Estimates, from a fitted model

ML-estimated formation enthalpy [eV per atom]:
Cl6LaNaRb2 -2.4
MgTeO4 (Pnma) -1.8
HgGaSe2Br14 -0.45
PrKCs2Cl6 -2.5
Ni2Fe3Cl9Br4 -0.9
PtW3 -0.07
BP0.95Ge0.05 -0.50
Cu3B2S6 -0.39